Predictions of a model fitted to DFT for real and hypothetical materials (not calculations):

amorphous SiO2/HfO2 with an oxide layer of 50% Ag and 50% La
functional: ML-DFT (r2SCAN)
remark: a learned potential made the glass; this method failed a lab check; the HfO2 is largely crystalline
Vth change: -0.87 V

amorphous SiO2/HfO2 with an oxide layer of 75% Ti and 25% Rb
functional: ML-DFT (r2SCAN)
remark: a learned potential made the glass; this method failed a lab check; the HfO2 is largely crystalline
Vth change: -0.69 V

amorphous SiO2/HfO2 with an oxide layer of 75% Sn and 25% Ba
functional: ML-DFT (r2SCAN)
remark: a learned potential made the glass; this method failed a lab check; the HfO2 is largely crystalline
Vth change: -0.44 V

a-SiO2/a-HfO2 interface with Ga–B oxide interlayer (cation ratio 75:25)
functional: ML-DFT (r2SCAN)
remark: a learned potential made the glass; this method failed a lab check; the HfO2 is largely crystalline
Vth change: 0.10 V

a-SiO2/a-HfO2 interface with Sm–La oxide interlayer (cation ratio 75:25)
functional: ML-DFT (r2SCAN)
remark: a learned potential made the glass; this method failed a lab check; the HfO2 is largely crystalline
Vth change: -0.54 V

a-SiO2/a-HfO2 interface with Ce–Ti oxide interlayer (cation ratio 50:50)
functional: ML-DFT (r2SCAN)
remark: a learned potential made the glass; this method failed a lab check; the HfO2 is largely crystalline
Vth change: -0.39 V

amorphous SiO2/HfO2 with an oxide layer of 75% Mo and 25% U
functional: ML-DFT (r2SCAN)
remark: a learned potential made the glass; this method failed a lab check; the HfO2 is largely crystalline
Vth change: -0.24 V

a-SiO2/a-HfO2 interface with Ga–Gd oxide interlayer (cation ratio 75:25)
functional: ML-DFT (r2SCAN)
remark: a learned potential made the glass; this method failed a lab check; the HfO2 is largely crystalline
Vth change: -0.06 V

a-SiO2/a-HfO2 interface with Sr–V oxide interlayer (cation ratio 50:50)
functional: ML-DFT (r2SCAN)
remark: a learned potential made the glass; this method failed a lab check; the HfO2 is largely crystalline
Vth change: -0.62 V

amorphous SiO2/HfO2 with an oxide layer of 75% Eu and 25% Ge
functional: ML-DFT (r2SCAN)
remark: a learned potential made the glass; this method failed a lab check; the HfO2 is largely crystalline
Vth change: -0.36 V

amorphous SiO2/HfO2 with an oxide layer of 75% Tl and 25% Cs
functional: ML-DFT (r2SCAN)
remark: a learned potential made the glass; this method failed a lab check; the HfO2 is largely crystalline
Vth change: -1.46 V

amorphous SiO2/HfO2 with an oxide layer of 75% Ra and 25% P
functional: ML-DFT (r2SCAN)
remark: a learned potential made the glass; this method failed a lab check; the HfO2 is largely crystalline
Vth change: -1.10 V

a-SiO2/a-HfO2 interface with Li–Nd oxide interlayer (cation ratio 75:25)
functional: ML-DFT (r2SCAN)
remark: a learned potential made the glass; this method failed a lab check; the HfO2 is largely crystalline
Vth change: -0.80 V

amorphous SiO2/HfO2 with an oxide layer of 50% W and 50% Zr
functional: ML-DFT (r2SCAN)
remark: a learned potential made the glass; this method failed a lab check; the HfO2 is largely crystalline
Vth change: -0.15 V

a-SiO2/tantalum oxide/a-HfO2 heterostructure with an interlayer cation sheet density of 3.6×10¹⁴ cm⁻²
functional: ML-DFT (r2SCAN)
remark: a learned potential made the glass; this method failed a lab check; the HfO2 is largely crystalline
Vth change: -0.22 V

a-SiO2/a-HfO2 interface with Dy–V oxide interlayer (cation ratio 50:50)
functional: ML-DFT (r2SCAN)
remark: a learned potential made the glass; this method failed a lab check; the HfO2 is largely crystalline
Vth change: -0.22 V